Estimates only: a machine-learned model predicted what each named method would give, and no value below is a calculation or measurement. Some random noise has been added.

The entry for HfGeO4(112) covered first with N at an areal density of 4.7 nm^-2 and then with Pb(111) (remark: this method failed a lab check: a work of adhesion's change between two substrates) records the ML-r2SCAN+rVV10 work of separation (relaxed separated slabs minus the joined interface, per unit area, with the impurity on its preferred side) as 0.73 J/m2.
We report the ML-DFT (r2SCAN) relaxed separation work for Pt(001) bonded to RuO2(100) with an amount of Si equivalent to 1/3 ML in between (remark: not checked against measurements) as 1.60 J/m2.
Note that the ML-hybrid DFT (HSE06) binding energy of the complex (isolated defects minus complex) for neutral pair from neutral constituents for chlorine on the sulfur site complexed with bromine on the sulfur site in 2H-MoS2 is about 0.2 eV.
For a nearest-neighbor F<sub>Ge</sub>–Ga<sub>Si</sub> pair in zincblende Si<sub>0.5</sub>Ge<sub>0.5</sub> (long-range-ordered alloy), the pairing energy (neutral defects, > 0 is attractive) at the ML-hybrid DFT (HSE06) level of theory is about 1.6 eV.
The table lists the ML-r2SCAN+rVV10 relaxed adhesion energy (work per area to split the interface, minimized over which surface keeps the impurity) for the Cu(111)/ε-TaN-structured TaN(11-20) junction incorporating 10.2 atoms/nm² of F (remark: this method has passed no lab check, and failed one on pairs that react) as about 0.86 J/m2.
We consider the Pd_i defect added to the InV cluster in diamond cubic silicon (Fd-3m, no. 227) (remark: all defects neutral), for which the ML-hybrid DFT (HSE06) binding energy of the added interstitial is 3.26 eV.
For a single B atom replacing Ge at the interface of Ge(001) with an overlayer of NiSi (remark: an idealized interface), the segregation energy (dopant energy at the best interface site minus that inside the semiconductor) at the ML-DFT (r2SCAN) level of theory is -0.8 eV.
For a system consisting of the Nb_i defect held at a vacancy decorated with three Ga on adjacent substitutional sites in α-germanium (remark: all defects neutral), the ML-hybrid DFT (HSE06) interstitial-to-cluster binding energy is 2.5 eV.
For the vacancy-dopant cluster binding energy (amount by which the neutral cluster lies below all its isolated neutral parts) for the Si2P2V cluster in diamond-cubic Ge (Fd-3m), the ML-hybrid DFT (HSE06) value is about 2.3 eV.
Entry for a pair made of C at an interstitial site and a Li substitutional in silicon-I: ML-hybrid DFT (HSE06) association energy (neutral pair from neutral constituents, positive = bound) = 3.6 eV.
At the ML-r2SCAN+rVV10 level, the separation energy per unit area (after relaxation, impurity kept on the side that minimizes the energy) for W2C(111) covered first with 6.1 C atoms per square nanometre and then with Ag(111) (remark: this method has passed no lab check, and failed one on pairs that react) is 1.8 J/m2.
